Estimated by a model fitted to DFT

{"compound": "P63/mcm Zr5Al3C(10-11) on R-3m RbSmS2(10-14)", "method": "ML-predicted r2SCAN+rVV10", "remark": "this method failed a lab check: work of separation", "work of separation W_sep [J/m2]": 1.59}
{"compound": "RuAl(110) on an YOF(0001) substrate", "method": "ML-predicted r2SCAN+rVV10", "remark": "this method failed a lab check: work of separation", "work of separation W_sep [J/m2]": 0.5}
{"compound": "Li(110) on LaAlO3(11−20) (rhombohedral perovskite structure)", "method": "ML-predicted r2SCAN+rVV10", "remark": "this method failed a lab check: a work of adhesion's change between two substrates", "work of separation W_sep [J/m2]": 1.31}
{"compound": "Ti2InN(10-10) on a hexagonal NbN(10-10) substrate", "method": "ML-predicted r2SCAN+rVV10", "work of separation W_sep [J/m2]": 2.2}
{"compound": "CuInSe2(110) on an OsSi(110) substrate", "method": "ML-predicted r2SCAN+rVV10", "work of separation W_sep [J/m2]": 1.49}
{"compound": "CoSn(20-21) on a TiH2(101) substrate", "method": "ML-predicted r2SCAN+rVV10", "work of separation W_sep [J/m2]": 2.03}
{"compound": "InAs(110) on a Mg3NF3(100) substrate", "method": "ML-predicted r2SCAN+rVV10", "work of separation W_sep [J/m2]": 0.51}
{"compound": "R-3m PdCoO2(0001) on I4/mcm Ta5Si3(110)", "method": "ML-predicted r2SCAN+rVV10", "work of separation W_sep [J/m2]": 5.89}
{"compound": "Hf3Te2(001) on a BaMoO3(100) substrate", "method": "ML-predicted r2SCAN+rVV10", "work of separation W_sep [J/m2]": 0.75}
{"compound": "R-3m CuInO2(11-20) on Pnma SrIn2O4(001)", "method": "ML-predicted r2SCAN+rVV10", "work of separation W_sep [J/m2]": 1.24}
{"compound": "Pt2Si(112) on a RuAl(111) substrate", "method": "ML-predicted r2SCAN+rVV10", "work of separation W_sep [J/m2]": 4.08}
{"compound": "ZnSe(111)B on a SrZnF4(112) substrate", "method": "ML-predicted r2SCAN+rVV10", "work of separation W_sep [J/m2]": 0.69}
{"compound": "Ru(10-11) on a BaAl2O4(0001) substrate", "method": "ML-predicted r2SCAN+rVV10", "remark": "this method failed a lab check: work of separation", "work of separation W_sep [J/m2]": 1.62}
{"compound": "Sc(0001)/Ca-ended CaSnO3(010) (orthorhombic perovskite type)", "method": "ML-predicted r2SCAN+rVV10", "remark": "this method failed a lab check: a work of adhesion's change between two substrates", "work of separation W_sep [J/m2]": 1.9}
{"compound": "SrGeTeO6(11-20) on a NdAlO3(0001) substrate", "method": "ML-predicted r2SCAN+rVV10", "work of separation W_sep [J/m2]": 2.06}
{"compound": "MoSi2(110) on an YGe(001) substrate", "method": "ML-predicted r2SCAN+rVV10", "work of separation W_sep [J/m2]": 2.31}
{"compound": "Ti2AlN(0001) on a Ca2V2O7(001) substrate", "method": "ML-predicted r2SCAN+rVV10", "remark": "this method failed a lab check: work of separation", "work of separation W_sep [J/m2]": 2.83}
{"compound": "Pmc21 AlGaN2(010) [wurtzite (10-10)] on P63/mmc K3Sb(0001)", "method": "ML-predicted r2SCAN+rVV10", "work of separation W_sep [J/m2]": 1.12}
{"compound": "Ti3Al(0001) on a NdPt2(111) substrate", "method": "ML-predicted r2SCAN+rVV10", "work of separation W_sep [J/m2]": 3.81}
{"compound": "Er(10-11) on an YPO4(100) substrate", "method": "ML-predicted r2SCAN+rVV10", "remark": "this method failed a lab check: work of separation", "work of separation W_sep [J/m2]": 1.69}
{"compound": "LaRu2(100) on a SrRuO3(100) substrate", "method": "ML-predicted r2SCAN+rVV10", "work of separation W_sep [J/m2]": 3.16}
{"compound": "Sb(0001) on SnO2(101) (rutile structure)", "method": "ML-predicted r2SCAN+rVV10", "remark": "this method failed a lab check: a work of adhesion's change between two substrates", "work of separation W_sep [J/m2]": 0.64}
{"compound": "Ca(111)/Ga2O3(11−20) (corundum structure)", "method": "ML-predicted r2SCAN+rVV10", "remark": "this method failed a lab check: a work of adhesion's change between two substrates", "work of separation W_sep [J/m2]": 3}
{"compound": "Pm-3m LaPd3(111) on P63/mmc C(0001)", "method": "ML-predicted r2SCAN+rVV10", "work of separation W_sep [J/m2]": 0.66}
{"compound": "LaNi2(100) on a Li3Sb(100) substrate", "method": "ML-predicted r2SCAN+rVV10", "remark": "this method failed a lab check: work of separation", "work of separation W_sep [J/m2]": 1.6}
{"compound": "Mo2N(001) on a Ta2B(001) substrate", "method": "ML-predicted r2SCAN+rVV10", "work of separation W_sep [J/m2]": 5.16}
{"compound": "ScPt(110) on a GdScO3(001) substrate", "method": "ML-predicted r2SCAN+rVV10", "remark": "this method failed a lab check: work of separation", "work of separation W_sep [J/m2]": 2.34}
{"compound": "K(110)/CaWO4(001) (scheelite type)", "method": "ML-predicted r2SCAN+rVV10", "remark": "this method failed a lab check: a work of adhesion's change between two substrates", "work of separation W_sep [J/m2]": 0.56}
{"compound": "MoO3(100) on a DyNiSb(110) substrate", "method": "ML-predicted r2SCAN+rVV10", "work of separation W_sep [J/m2]": 1.93}
{"compound": "CoB(210) on a Li(100) substrate", "method": "ML-predicted r2SCAN+rVV10", "work of separation W_sep [J/m2]": 2.44}
{"compound": "CaZn2P2(0001) on a SnS2(0001) substrate", "method": "ML-predicted r2SCAN+rVV10", "work of separation W_sep [J/m2]": 0.34}
{"compound": "CuScO2(11-20) on a GaP(100) substrate", "method": "ML-predicted r2SCAN+rVV10", "work of separation W_sep [J/m2]": 1.37}